RhSi₂O(VO₄)₃ [P321, #150]
functional: ML-r2SCAN+SOC
r2SCAN band gap with spin-orbit coupling: 1.49 eV

SbAsO₃ [P2₁/c, #14], temp. 300 K
functional: ML-r2SCAN+rVV10
phonon frequency at which cumulative κ_lat reaches 50% of the total: 39.3 cm⁻¹

CuIrTa₂O₈ [Cmm2, #35]
functional: ML-r2SCAN+U
energy by which FM order is favored over the best competing order: -4 meV per magnetic atom

Mo₈O₂₁ [C2, #5]
functional: ML-r2SCAN+U
magnetic polarization J: 0.003 T